Predictions of a model fitted to DFT for known or invented materials

ML-DFT-r2SCAN run on Nb4Al4Si2C9 (P-3m1) finished: N(E_F) = 0.17 per eV per atom
ML-DFT-r2SCAN run on LaPt2CuZn (I-4m2, No. 119) finished: N(E_F) = 0.40 per eV per atom
ML-DFT-r2SCAN run on Hf3NbCo8 (R3m) finished: N(E_F) = 0.71 per eV per atom
ML-DFT-r2SCAN run on Co5Zn4 (I4/mmm, No. 139) finished: N(E_F) = 0.51 per eV per atom
ML-DFT-r2SCAN run on Y6V18SbPt3Au8 (P1) finished: N(E_F) = 0.64 per eV per atom
ML-DFT-r2SCAN run on Ca2InN2 (Cmme) finished: N(E_F) = 0.23 per eV per atom
ML-DFT-r2SCAN run on MgWPd6 (P4/mmm, No. 123) finished: N(E_F) = 0.31 per eV per atom
ML-DFT-r2SCAN run on GeSbSe (P-3m1, No. 164) finished: N(E_F) = 0.059 per eV per atom
ML-DFT-r2SCAN run on Co2Zn (Cmcm, No. 63) finished: N(E_F) = 0.55 per eV per atom
ML-DFT-r2SCAN run on Fe2Hg3P (Pm, No. 6) finished: N(E_F) = 0.39 per eV per atom
ML-DFT-r2SCAN run on V2Ag5Pt5 (C2/m) finished: N(E_F) = 0.56 per eV per atom
ML-DFT-r2SCAN run on U7V2Se2 (Imm2) finished: N(E_F) = 1.2 per eV per atom
ML-DFT-r2SCAN run on MnIr2Zn8 (R-3m, No. 166) finished: N(E_F) = 0.28 per eV per atom
ML-DFT-r2SCAN run on ScHfRhCu (F-43m, No. 216) finished: N(E_F) = 0.67 per eV per atom
ML-r2SCAN+rVV10 run on Rh2Te2S (R-3m, No. 166) finished: N(E_F) = 0.27 per eV per atom
ML-DFT-r2SCAN run on Zr2Co2Si (C2/c) finished: N(E_F) = 0.8 per eV per atom